Estimates, from a fitted model

For each compound: ML-estimated bandgap [eV]; ML-estimated Vickers hardness H_V [gigapascals]; ML-estimated highest phonon frequency [cm-1]
Rb$_{2}$HgSe$_{2}$(H$_{2}$O)$_{2}$ 2.3 0.9 2273
Na$_{3}$Mn$_{3}$As$_{4}$O$_{16}$ 1.9 5.4 916
ordered AgAsSe$_{1.5}$S$_{0.5}$ 1.4 0.8 295
LiGa(SO3)2 5.8 4.3 1088
NaCa2Nb3O10 3.7 6.7 877
F$_{5}$KPb$_{2}$ [No. 14] 5.2 1.0 371
Ag$_{2}$GeCd$_{0.92}$Hg$_{0.08}$S$_{4}$ 2.2 1.8 395
Sn$_{0.11}$Ca$_{0.89}$Se 2.8 2.4 219
Ba$_{0.8}$Sr$_{1.2}$CaWO$_{6}$ 3.6 6.8 837
K5Mn4C4O16F 2.6 3.7 1556
PO$_{2}$ 6.6 5.2 1339
Sr$_{3}$AlHO$_{4}$ [No. 62] 5.3 6.1 1177
La$_{3}$Cr$_{0.4}$In$_{0.6}$NiS$_{7}$ [No. 173] 1.4 3.8 415
PbS0.2Se0.8 0.24 0.56 62.5
CsZr$_{0.36}$W$_{1.64}$O$_{6}$ 3.5 4.8 999
HgSb$_{4}$Te$_{6.8}$Se$_{1.2}$ 0.34 0.69 166